Surrogate-model predictions

Task: estimate the estimated r2SCAN+rVV10 result for MoB2(10-14) covered by Y2BiO2(001).
Answer: work of separation 2.52 J/m²

Task: estimate the estimated r2SCAN+rVV10 result for a W(110)/scheelite-type SrMoO4(001) stack (remark: this method failed a lab check: a work of adhesion's change between two substrates).
Answer: work of separation 1.63 J/m²

Task: estimate the estimated r2SCAN+rVV10 result for I4/m Ga2Te5(100) on R-3m RbYS2(0001).
Answer: work of separation 0.29 J/m²

Q: What does estimated r2SCAN+rVV10 give for YH2(111) covered by LuMg(110)?
A: The work of separation is 1.59 J/m².

Task: estimate the estimated r2SCAN+rVV10 result for ZnGeAs2(101) covered by TmIn3(111) (remark: this method failed a lab check: work of separation).
Answer: work of separation 1.13 J/m²

Q: What does estimated r2SCAN+rVV10 give for Fe(100) covered by CrB4(100)?
A: The work of separation is 6 J/m².

Task: estimate the estimated r2SCAN+rVV10 result for V3Ge(100) covered by Pt(111).
Answer: work of separation 4.99 J/m²

Task: estimate the estimated r2SCAN+rVV10 result for TiH2(112) covered by Sc3InN(110).
Answer: work of separation 2.32 J/m²